Surrogate-model predictions

ML-predicted HSE06 gives a nearest-neighbor pair of Re on the Sn site and O at a Sn site in α-SnO in P4/nmm a binding energy for O_Sn(0) + Re_Sn(+2) → O_Sn–Re_Sn(+2) of 0.53 eV.

ML-HSE06 predicts that Be on Ga's site next to Nb on Zn's site in InGaZnO4 in P2/m (an ordered alloy) has a binding energy (positive if they attract) (Fermi level at the conduction band's bottom) of 0.53 eV.

estimated HSE06 predicts that La substituting for Zr next to Te in place of one O atom in baddeleyite (ZrO2) has a binding energy of the complex formed via La_Zr(0) + Te_O(+6) → La_Zr–Te_O(+6) of 1.03 eV.

estimated HSE06 predicts that substitutional S on the O site in the first coordination shell of substitutional Ag on the Si site in α-quartz SiO2 in P3221 has a binding energy (positive if they attract) (Ag_Si(+1) + S_O(+1) → Ag_Si–S_O(+2)) of 6.32 eV.

ML-estimated HSE06 gives an extra F atom between lattice sites and substitutional S on the C site on neighbouring sites in C in Fd-3m an energy gain upon S_C(+2) + F_i(-1) → S_C–F_i(+1) of 2.75 eV.

ML-HSE06 gives a nearest-neighbor pair of tungsten substituting for gallium and a S_N substitution in wurtzite GaN in P63mc a complex binding energy, S_N(+1) + W_Ga(0) + e⁻ → S_N–W_Ga(0) of 0.49 eV.

estimated HSE06 predicts that the Al_Zn-Fe_Zn complex in zincite (ZnO) has a binding energy (positive if they attract) (between neutral defects) of 0.04 eV.

ML-HSE06 gives a Be atom at an interstitial site beside Ge in place of one Zr atom in zircon (ZrSiO4) a binding energy (positive if they attract) (Fermi level at mid-gap) of 0.57 eV.

ML-estimated HSE06 predicts that H at a site normally held by C in the first coordination shell of the Ga-on-Si substitution in 4H-SiC has a Fermi-level-dependent binding energy at the valence band's top of 1.09 eV.

ML-HSE06 predicts that P occupying one O site as a nearest neighbour of the N_O substitutional defect in rock-salt MgO has a binding energy of the neutral pair of 1.45 eV.

surrogate HSE06 gives Be on Ga's site next to Re on Ga's site in β-Ga2O3 in C2/m a defect-pair binding energy for Be_Ga(-1) + Re_Ga(+2) → Be_Ga–Re_Ga(+1) of 0.96 eV.

estimated HSE06 gives the Mn_i-Si_i complex in diamond cubic Si a pair binding energy for a Fermi level at the conduction band's bottom of 2.33 eV.

ML-predicted HSE06 predicts that an O interstitial beside Ag on the In site in bixbyite In2O3 in Ia-3 has a pair binding energy (Ag_In(0) + O_i(0) → Ag_In–O_i(0)) of 1.51 eV.

surrogate HSE06 predicts that a complex of O substituting for Ge and a Fe atom at an interstitial site in germanium has a charge-conserving binding energy for O_Ge(0) + Fe_i(0) → O_Ge–Fe_i(0) of 1.3 eV.

ML-predicted HSE06 gives a nearest-neighbor pair of a vacancy on the B site and Cu at a B site in h-BN in P63/mmc a fixed-charge binding energy (q = -4) of -0.93 eV.

ML-HSE06 gives S in place of one O atom paired with a Ta atom occupying a La site in rhombohedral LaAlO3 in R-3c a binding energy (positive if they attract) (Fermi level at the conduction band's bottom) of 0.89 eV.

ML-estimated HSE06 predicts that Ca on the Al site next to P on the Al site in alpha-Al2O3 has a stabilization energy of the pair in Ca_Al(-1) + P_Al(0) → Ca_Al–P_Al(-1) of 0.36 eV.

ML-HSE06 gives Mo at a Ge site beside In replacing a Ge atom in rutile GeO2 a binding energy (positive if they attract) (Fermi level at mid-gap) of 1.02 eV.

ML-predicted HSE06 gives the nearest-neighbour pair of the In_Zn substitutional defect and the V_Se defect in zinc-blende ZnSe a pair binding energy at total charge +1 of 0.71 eV.

ML-HSE06 gives the first-neighbour pair formed by O substituting for N and a single La atom replacing Si in beta-Si3N4 in P63/m a charge-conserving binding energy for La_Si(-1) + O_N(-1) → La_Si–O_N(-2) of 0.6 eV.

ML-predicted HSE06 gives La on W's site next to Si on W's site in tungstenite (WS2) in P63/mmc a binding energy of the neutral pair of 1.22 eV.

estimated HSE06 gives the Hf_Al substitutional defect as a nearest neighbour of the Te_N substitutional defect in wurtzite AlN a binding energy of the -1 complex of 1.53 eV.

ML-predicted HSE06 predicts that Sr on the Ga sublattice and In at a site normally held by Ga on neighbouring sites in zinc-blende GaAs has an energy gain upon In_Ga(0) + Sr_Ga(-1) → In_Ga–Sr_Ga(-1) of -0.03 eV.

ML-estimated HSE06 predicts that S occupying one O site next to Al occupying one Si site in HfSiO4 in I41/amd has a reaction energy gain for Al_Si(-1) + S_O(+2) → Al_Si–S_O(+1) of 1.43 eV.